Values estimated by a neural network for materials that may not exist (not first-principles results)

Calculations on ZrAl3 on InP(110) with ML-r²SCAN yield an energy per unit interface area of 0.83 J/m^2.
Calculations on a film of W on InGaAs2(110) with ML-r²SCAN yield an energy per unit interface area of 1.87 J/m^2.
Calculations on Ni2B on InAlP2(001) with ML-r²SCAN yield an energy per unit interface area of 1.04 J/m^2.
With ML-r²SCAN, we obtain for YGe on InAs(110) an energy per unit interface area of -0.36 J/m^2.
Calculations on ZrN on ZnO(0001) with ML-r²SCAN yield an energy per unit interface area of -2.34 J/m^2.
Calculations on a film of VB on SiGe(001) with ML-r²SCAN yield an energy per unit interface area of 2.10 J/m^2.
With ML-r²SCAN, we obtain for TiSi on InGaP2(001) an energy per unit interface area of 0.48 J/m^2.
Calculations on Gd on InGaAs2(110) with ML-r²SCAN yield an energy per unit interface area of -3.56 J/m^2.
Calculations on a film of ScNi2Ga on GaN(000-1) with ML-r²SCAN yield an energy per unit interface area of 0.35 J/m^2.
Calculations on a film of Hf3Rh5 on α-Ga2O3(0001) with ML-r²SCAN yield an energy per unit interface area of -0.51 J/m^2.
With ML-r²SCAN, we obtain for a film of Zr3Co on BP(110) an energy per unit interface area of -0.13 J/m^2.
Calculations on a film of WC on ZnS(001) with ML-r²SCAN yield an energy per unit interface area of 2.38 J/m^2.
Calculations on a film of Fe3Si on F-terminated diamond(110) with ML-r²SCAN yield an energy per unit interface area of -2.07 J/m^2.
Calculations on Au2Ga on Si(001), with segregated Al with ML-r²SCAN yield an energy per unit interface area of 0.38 J/m^2.
Calculations on a film of La3Sn7 on ZnSe(001) with ML-r²SCAN yield an energy per unit interface area of -0.69 J/m^2.
With ML-r²SCAN, we obtain for a film of YRh2 on Ge(110) an energy per unit interface area of -0.03 J/m^2.